RuIn (Pm-3m), neutral In vacancy, In-rich by ML-r²SCAN => formation energy without structural relaxation 3.28 eV
monoclinic Li2MgIn2Se5 (Cm), neutral Se vacancy (V(Se)), Se-rich growth conditions by ML-r²SCAN => formation energy without structural relaxation 3.22 eV
Ba3SnP3 (P21/c), neutral P vacancy, P-rich by ML-r²SCAN+rVV10 => formation energy without structural relaxation 2.38 eV
orthorhombic Hf3Zr2Sn (Cmmm), neutral Sn vacancy (V(Sn)), Sn-rich growth conditions by ML-r²SCAN => formation energy without structural relaxation 3.89 eV